# Output of a DFT surrogate for materials that may not exist

monoclinic indium vanadate in P2/c, vanadium-site molybdenum; ML-hybrid DFT (HSE06) (remark: further charges may be stable); (1+/0) charge transition level above the VBM 2.44 eV
GaAs0.4375Sb0.5625/In0.25Al0.75As0.375Sb0.625 on InP(001); ML-HSE06 + spin-orbit coupling (remark: this method failed a lab check); valence-band offset (GaAs$_{0.4375}$Sb$_{0.5625}$ minus In$_{0.25}$Al$_{0.75}$As$_{0.375}$Sb$_{0.625}$) 0.15 eV
single-layer GeS/Ag(100) interface; ML-r2SCAN+rVV10 with HSE06 band edges (remark: this method failed a lab check); Φ$_{Bn}$ 0.78 eV
cubic Cu$_{2}$CrO$_{4}$ in Fd$\bar{3}$m; ML-r2SCAN+U; enthalpy of formation -1.19 eV/atom